ordered Ga0.5Al0.5Sb (#115)
functional: ML-r²SCAN+rVV10
average linear thermal expansion coefficient at 300 K: 5 10⁻⁶/K